{"compound": "triclinic CTiO4", "space_group": "P1, no. 1", "method": "ML-r2SCAN meta-GGA", "Debye temperature [K]": 438}
{"compound": "Ni2As2Se3S3", "space_group": "P1", "method": "ML-r²SCAN+rVV10", "transverse wave speed c_T [km/s]": 2.19}